ML-r2SCAN predicts that La$_{18}$Al$_{17.3}$Si$_{3.9}$O$_{60.8}$ glass (remark: a learned potential made the glass) has a formation energy of -3.40 eV/atom. ML-r2SCAN gives Si$_{16.1}$Ta$_{13.2}$La$_{2.2}$O$_{68.5}$ glass (remark: a learned potential made the glass) a formation energy of -2.99 eV/atom. ML-r²SCAN+D3 predicts that germanium-antimony-tellurium-sulfur glass (12 at.% Ge, 34 at.% Sb, 22 at.% Te and 32 at.% S) (remark: a learned potential made the glass) has a formation energy of -0.09 eV/atom. ML-r2SCAN predicts that amorphous Si65Y17Ta9La9 oxide (remark: a learned potential made the glass) has a formation energy of -3.13 eV/atom. ML-r²SCAN+D3 predicts that amorphous Ga14Si9Se77 (remark: a learned potential made the glass) has a formation energy of -0.26 eV/atom. ML-r2SCAN predicts that Ti$_{24.7}$Si$_{8.7}$O$_{66.7}$ glass (remark: a learned potential made the glass) has a formation energy of -2.88 eV/atom. ML-r²SCAN+D3 gives amorphous Ge10Sb14Te46Se30 (remark: a learned potential made the glass) a formation energy of -0.03 eV/atom. ML-r2SCAN gives amorphous As67Y25Sc8 oxynitride with 38% N (remark: a learned potential made the glass) a formation energy of -1.83 eV/atom. ML-r2SCAN predicts that amorphous Si50Sr31Ti11Y8 oxide (remark: a learned potential made the glass) has a formation energy of -3.18 eV/atom. ML-r2SCAN predicts that Si$_{18.9}$Mg$_{12}$La$_{7.7}$O$_{61.4}$ glass (remark: a learned potential made the glass) has a formation energy of -3.12 eV/atom. ML-r²SCAN+D3 gives germanium-sulfur glass (8 at.% Ge and 92 at.% S) (remark: a learned potential made the glass) a formation energy of -0.04 eV/atom. ML-r²SCAN+D3 predicts that magnesium-germanium-selenium-sulfur glass (17 at.% Mg, 22 at.% Ge, 44 at.% Se and 17 at.% S) (remark: a learned potential made the glass) has a formation energy of -0.55 eV/atom. ML-r2SCAN predicts that Al$_{17.9}$Si$_{13.2}$Sr$_{7.8}$O$_{61.1}$ glass (remark: a learned potential made the glass) has a formation energy of -3.13 eV/atom. ML-r2SCAN gives Sr$_{19.8}$Ge$_{17.4}$Y$_{3.2}$O$_{59.5}$ glass (remark: a learned potential made the glass) a formation energy of -2.78 eV/atom. ML-r2SCAN predicts that Si$_{29.9}$Y$_{4.1}$O$_{66}$ glass (remark: a learned potential made the glass) has a formation energy of -3.01 eV/atom. ML-r2SCAN predicts that amorphous Si62Sr19Ti19 oxynitride with 39% N (remark: a learned potential made the glass) has a formation energy of -2.29 eV/atom.